BaSi2P2 (space group P42mc), at 300 K by ML-r2SCAN+rVV10 → median velocity of the phonons responsible for heat conduction 2.8 km s⁻¹